Predictions of a model fitted to DFT for possibly hypothetical materials:

Within ML-r²SCAN on a learned potential's paths, Be migration by the vacancy mechanism in BeSiAs2 (space group Pna21) (charge: 2, path: the easiest) is found to have an activation energy for migration of 1.94 eV.
Migration of the Ga vacancy in Cu16FeGa15Se24S8 (space group P1) (ion charge: 1, path: the easiest) was studied in ML-HSE06 on a learned potential's paths, where its activation energy for migration equals 1.29 eV.
Diffusion of interstitial Zn in ordered Zn0.5Cd0.5Te (space group Pmc2_1) (ion charge: 2, path: the easiest) was studied in ML-HSE06 on a learned potential's paths, where its activation energy for migration equals 0.55 eV.
Within ML-r²SCAN+U on a learned potential's paths, migration of the Mg vacancy in Mg2Ca(AsO4)2 (space group P2_1/c) (ion charge: 2, path: the easiest) is found to have an activation energy for migration of 1.39 eV.
Diffusion of interstitial vanadium in MgCo2V2O8 (space group Pm) (ion charge: 2, path: the easiest) was studied in ML-r²SCAN on a learned potential's paths, where its activation energy for migration equals 1.43 eV.
Diffusion of interstitial O in Ba2MnMoO6 (space group Fm-3m) (path: the easiest) was studied in ML-r²SCAN+U on a learned potential's paths, where its activation energy for migration equals 0.72 eV.
Migration of the Y vacancy in Y5C2As4 (space group C2/m) (path: the easiest) was studied in ML-r²SCAN on a learned potential's paths, where its activation energy for migration equals 1.76 eV.
Mo migration by the vacancy mechanism in AlNbMoO7 (space group C2/m) (charge: 2, path: the easiest) was studied in ML-HSE06 on a learned potential's paths, where its activation energy for migration equals 2.34 eV.
Diffusion of interstitial O in CoFeO2 (space group R-3m) (path: the easiest) was studied in ML-r²SCAN+U on a learned potential's paths, where its activation energy for migration equals 0.82 eV.
Diffusion of interstitial Ce in RaCe2MnS5 (space group I4/mcm) (ion charge: 3, path: the easiest) was studied in ML-HSE06 on a learned potential's paths, where its activation energy for migration equals 1.44 eV.
Within ML-HSE06 on a learned potential's paths, diffusion of interstitial Cd in CdMnO3 (space group R-3c) (ion charge: 2, path: the easiest) is found to have an activation energy for migration of 0.43 eV.
Within ML-r²SCAN on a learned potential's paths, migration of the N vacancy in Zn2CN (space group P4/mmm) (path: the easiest) is found to have an activation energy for migration of 1.37 eV.
C migration by the vacancy mechanism in ScTa3C3 (space group I4132) (path: the easiest) was studied in ML-r²SCAN on a learned potential's paths, where its activation energy for migration equals 4.24 eV.
Within ML-r²SCAN on a learned potential's paths, migration of the Ir vacancy in CrNi2Ir (space group I-4m2) (path: the easiest) is found to have an activation energy for migration of 2.32 eV.
Within ML-r²SCAN on a learned potential's paths, diffusion of interstitial Al in Li2GaAl3O4N2 (space group Pmc2_1) (ion charge: 1, path: the easiest) is found to have an activation energy for migration of 1.63 eV.
Migration of the O vacancy in pyrochlore Lu2Ru2O7 (ion charge: -2, path: the easiest) was studied in ML-HSE06 on a learned potential's paths, where its activation energy for migration equals 0.66 eV.
Mg migration by the interstitial mechanism in Mg15AgBi3As12 (space group I4/m) (path: the easiest) was studied in ML-r²SCAN on a learned potential's paths, where its activation energy for migration equals 0.62 eV.
Diffusion of interstitial Au in Au3Ga5Al (space group P3m1) (path: the easiest) was studied in ML-r²SCAN on a learned potential's paths, where its activation energy for migration equals 0.51 eV.
Within ML-r²SCAN on a learned potential's paths, migration of the Os vacancy in Rb3TlOs2O8 (space group P-3m1) (ion charge: 2, path: the easiest) is found to have an activation energy for migration of 2.01 eV.
Diffusion of interstitial Cd in Cd3LaIrO6 (space group R-3c) (ion charge: 2, path: the easiest) was studied in ML-r²SCAN on a learned potential's paths, where its activation energy for migration equals 0.24 eV.
Within ML-r²SCAN on a learned potential's paths, diffusion of interstitial Zr in Zr4CTe5 (space group C2/m) (path: the easiest) is found to have an activation energy for migration of 1.35 eV.
Migration of the Mn vacancy in manganese selenide (space group Fm-3m) (ion charge: 2, path: the easiest) was studied in ML-r²SCAN on a learned potential's paths, where its activation energy for migration equals 0.82 eV.
Migration of the Ca vacancy in calcium metagermanate (space group Pnma) (ion charge: 2, path: the easiest) was studied in ML-r²SCAN on a learned potential's paths, where its activation energy for migration equals 3.42 eV.
O migration by the interstitial mechanism in SrZr2O6 (space group P-31m) (path: the easiest) was studied in ML-HSE06 on a learned potential's paths, where its activation energy for migration equals 1.35 eV.